Rough figures, taken from calculations and perturbed at random

## zinc blende GaSb [F-43m, No. 216], $\mathrm{Si_{Sb}}$-$\mathrm{Si_{Sb}}$ pair
approximate DFT-HSE06 results
binding energy E$_{b}$ (isolated defects minus complex) for neutral pair from neutral constituents: -0.51 eV

## beta-Ga2O3 [C2/m], C on O's site next to Mg on Ga's site
approximate DFT-HSE06 results
remark: the host may rearrange around C_O–Mg_Ga(+1)
E$_{CBM}$ - E(+/0): 1.12 eV

## bixbyite In2O3 [Ia-3], C on O's site next to Hf on In's site
approximate DFT-HSE06 results
remark: C_O–Hf_In(+7) may not be converged; C_O(+6) may not be converged
binding energy E$_{b}$ (isolated defects minus complex) for $\mathrm{C_{O}}^{6+}$ + $\mathrm{Hf_{In}}^{+}$ → ($\mathrm{C_{O}}$-$\mathrm{Hf_{In}}$)$^{7+}$: -2.56 eV

## monoclinic HfO$_{2}$, $\mathrm{Sr_{Hf}}$-$\mathrm{Y_{Hf}}$ pair
approximate DFT-HSE06 results
remark: the host may rearrange around Sr_Hf–Y_Hf(0); the host may rearrange around Sr_Hf(+2); the host may rearrange around Y_Hf(+1)
binding energy E$_{b}$ (isolated defects minus complex) for Fermi level at the host's own trapped hole's level: 0.17 eV

## wurtzite AlN [P6$_{3}$mc, No. 186], $\mathrm{O_{N}}$-$\mathrm{V_{Al}}$ pair
approximate DFT-HSE06 results
remark: v_Al can rearrange into a lower defect
binding energy E$_{b}$ (isolated defects minus complex) for neutral pair from neutral constituents: 6.04 eV

## B4 ZnO, $\mathrm{Mg_{Zn}}$-$\mathrm{Zn_{i}}$ pair
approximate DFT-HSE06 results
remark: Mg_Zn–Zn_i(+2) has rearranged away from the named sites
binding energy E$_{b}$ (isolated defects minus complex) for neutral pair from neutral constituents: -0.01 eV

## BN [P63/mmc], Cr migration by the interstitial mechanism, hexagonal, charge 0
approximate DFT-r2SCAN results
remark: At the highest saddle the closed shell isn't the lowest electronic state; If the spin changes on the way, to 4 unpaired electrons, the barrier in r2SCAN could be as low as 0.35 eV; If the spin changes on the way, to 4 unpaired electrons, the barrier in HSE06 could be as low as 0.19 eV; If the spin changes on the way, to 2 unpaired electrons, the barrier in r2SCAN in the smaller cell could be as low as 1.31 eV
migration barrier within the (0 0 1) plane: 2.43 eV

## diamond-cubic Ge, tungsten interstitial migration, charge state +1, unpaired electrons: 1
approximate DFT-r2SCAN results
remark: The search reached its limit of time before it had tried every likely hop, so a lower path is likelier than usual; If the spin changes on the way, to 3 unpaired electrons, the barrier in r2SCAN in the smaller cell could be as low as 0.66 eV
migration barrier in all three dimensions: 0.92 eV

## 4H-SiC, $\mathrm{Cl_{C}}$-$\mathrm{Ga_{Si}}$ pair
approximate DFT-HSE06 results
binding energy E$_{b}$ (isolated defects minus complex) for $\mathrm{Cl_{C}}^{3+}$ + $\mathrm{Ga_{Si}}^{-}$ → ($\mathrm{Cl_{C}}$-$\mathrm{Ga_{Si}}$)$^{2+}$: 2.41 eV

## rhombohedral LaAlO3 [R-3c], interstitial H next to interstitial H
approximate DFT-HSE06 results
binding energy E$_{b}$ (isolated defects minus complex) for $\mathrm{H_{i}}^{+}$ + $\mathrm{H_{i}}^{+}$ → ($\mathrm{H_{i}}$-$\mathrm{H_{i}}$)$^{2+}$: 0.26 eV

## HfZrO4 [Pc], Y on Hf's site next to a vacancy of O, an ordered alloy
approximate DFT-HSE06 results
binding energy E$_{b}$ (isolated defects minus complex) for $\mathrm{Y_{Hf}}^{-}$ + $\mathrm{V_{O}}^{2+}$ → ($\mathrm{Y_{Hf}}$-$\mathrm{V_{O}}$)$^{+}$: 0.58 eV

## zinc blende GaAs, vacancy-mediated iron diffusion on the gallium sublattice, charge state -3, unpaired electrons: 5
approximate DFT-r2SCAN results
migration barrier in all three dimensions: 2.18 eV

## rutile TiO$_{2}$, vacancy-mediated hafnium diffusion on the titanium sublattice, charge state -4
approximate DFT-r2SCAN results
[0 0 1] migration barrier: 2.29 eV

## diamond cubic Si, $\mathrm{Ge_{Si}}$-$\mathrm{Se_{Si}}$ pair
approximate DFT-HSE06 results
binding energy E$_{b}$ (isolated defects minus complex) for p-type limit, E$_{F}$ = E$_{v}$: 0.49 eV

## zinc blende Si$_{0.5}$Ge$_{0.5}$ [F-43m, No. 216], $\mathrm{V_{Si}}$-$\mathrm{F_{i}}$ pair, compositionally ordered alloy
approximate DFT-HSE06 results
remark: v_Si–F_i(0) can rearrange into a lower defect; F_i(+1) can rearrange into a lower defect; F_i can rearrange into a lower defect
binding energy E$_{b}$ (isolated defects minus complex) for $\mathrm{V_{Si}}^{-}$ + $\mathrm{F_{i}}^{+}$ → ($\mathrm{V_{Si}}$-$\mathrm{F_{i}}$)$^{0}$: 1.17 eV

## bixbyite Y$_{2}$O$_{3}$, vacancy-mediated gallium diffusion on the yttrium sublattice, charge state -3
approximate DFT-r2SCAN results
migration barrier in all three dimensions: 2.3 eV

## alpha-GaN, $\mathrm{C_{N}}$-$\mathrm{V_{N}}$ pair
approximate DFT-HSE06 results
remark: the host may rearrange around C_N(+3)
binding energy E$_{b}$ (isolated defects minus complex) for p-type limit, E$_{F}$ = E$_{v}$: 0.76 eV

## zinc blende ZnS, manganese interstitial migration, charge state +2, unpaired electrons: 5
approximate DFT-r2SCAN results
migration barrier in all three dimensions: 0.84 eV

## cubic BAs [F-43m, No. 216], $\mathrm{V_{As}}$-$\mathrm{H_{i}}$ pair
approximate DFT-HSE06 results
remark: v_As–H_i(-1) can rearrange into a lower defect; v_As–H_i can rearrange into a lower defect; v_As(-1) can rearrange into a lower defect
binding energy E$_{b}$ (isolated defects minus complex) for n-type limit, E$_{F}$ = E$_{c}$: 3.56 eV

## Y3Al5O12 [Ia-3d], As migration by the interstitial mechanism, garnet, charge -1
approximate DFT-r2SCAN results
remark: In r2SCAN a form with the displaced host atom further from the guest, or the host further rearranged, lies up to 0.4 eV below the lowest compact form; The lowest form's or the saddle's largest moves, in the smaller cell and then in HSE06, add up to over 0.8 Å, so HSE06's value is less sure
migration barrier in all three dimensions: 1.2 eV

## α-quartz SiO$_{2}$ [P3$_{2}$21, No. 154], $\mathrm{H_{i}}$-$\mathrm{H_{i}}$ pair
approximate DFT-HSE06 results
remark: the host may rearrange around H_i–H_i(-2)
binding energy E$_{b}$ (isolated defects minus complex) for $\mathrm{H_{i}}^{-}$ + $\mathrm{H_{i}}^{-}$ → ($\mathrm{H_{i}}$-$\mathrm{H_{i}}$)$^{2-}$: -0.65 eV

## rock salt MgO, $\mathrm{Ga_{Mg}}$-$\mathrm{Sc_{Mg}}$ pair
approximate DFT-HSE06 results
binding energy E$_{b}$ (isolated defects minus complex) for n-type limit, E$_{F}$ = E$_{c}$: 0.5 eV

## alpha-Al$_{2}$O$_{3}$, $\mathrm{Hf_{Al}}$-$\mathrm{O_{i}}$ pair
approximate DFT-HSE06 results
binding energy E$_{b}$ (isolated defects minus complex) for $\mathrm{Hf_{Al}}^{+}$ + $\mathrm{O_{i}}^{0}$ → ($\mathrm{Hf_{Al}}$-$\mathrm{O_{i}}$)$^{+}$: 0.8 eV